ML estimates for materials that may not exist.

When Rb3Au2TlBi2 (Pm) is calculated with ML-r2SCAN+rVV10, the hole mass is 0.7 m_e.
When BaBeSiSe₄ (No. 11) is calculated with ML-r2SCAN+rVV10, the hole mass is 0.7 m_e.
We ran ML-r2SCAN+rVV10 on Ba₂Li₈Bi₃S (No. 2) and found that its hole mass is 0.6 m_e.
We ran ML-r2SCAN+rVV10 on ordered Rb₂Sn₀.₅Si₀.₅Se₃ (No. 1) and found that its hole mass is 5 m_e.
When Lu4BeCdW6O26 (P2) is calculated with an ML model of a calculation of effective masses (r2SCAN on HSE06's structure, without spin-orbit coupling), the mean hole mass is 6 mₑ.
When Sr₂YAsO₆ (No. 225) is calculated with ML-r²SCAN, the hole mass is 2.1 m_e.
When NaSr(NH)(NH2) (Pnma) is calculated with ML-r²SCAN, the hole mass is 1.6 m_e.
We ran ML-r2SCAN+rVV10 on RbCaMn₂Cl₉ (No. 5) and found that its hole mass is 7 m_e.
We ran ML-r2SCAN, averaged at 300 K, over all directions on PbCuScS₃ (No. 221) and found that its mean hole mass is 1.0 mₑ.
When C₁₀H₁₂O₄ (No. 14) is calculated with ML-r2SCAN+rVV10, the hole mass is 6 m_e.
We ran ML-r2SCAN+U+rVV10 on Rb₂TlCr₂RhBr₆Cl₆ (No. 2) and found that its hole mass is 5 m_e.
When Co₃(IO₄)₂·H₂O (No. 14) is calculated with ML-r2SCAN+U, the hole mass is 11 m_e.
We ran ML-r2SCAN+rVV10 on C₂H₅IN₆PbSe (No. 14) and found that its hole mass is 3.0 m_e.
When ZrHSCl (R3m) is calculated with ML-r2SCAN+rVV10, the hole mass is 1.0 m_e.
When ordered Rb₁.₅K₁.₅P (No. 156) is calculated with ML-r²SCAN, the hole mass is 4 m_e.
We ran ML-r2SCAN+U+rVV10 on CuFeBr₃At (No. 1) and found that its hole mass is 5 m_e.
When KNa6LiTa4Nb4O24 (R3) is calculated with ML-r²SCAN, the hole mass is 4 m_e.
We ran ML-r2SCAN+rVV10 on RbAsH (C2/m) and found that its hole mass is 0.8 m_e.
When CsKSiTeSe₂ (No. 12) is calculated with ML-r2SCAN+rVV10, the hole mass is 1.5 m_e.
When LiBrF (Pm) is calculated with ML-r2SCAN+rVV10, the hole mass is 1.3 m_e.
We ran ML-r2SCAN+rVV10 on RbBa₂PaTe₅ (No. 189) and found that its hole mass is 1.1 m_e.
When Rb₃SnBr₅ (No. 140) is calculated with ML-r2SCAN+U+rVV10, the hole mass is 2.5 m_e.
We ran ML-r2SCAN+rVV10 on C₁₇H₁₃ClO₂ (No. 2) and found that its hole mass is 9 m_e.
When Ag₃SiF₇ (No. 159) is calculated with ML-r²SCAN, the hole mass is 12 m_e.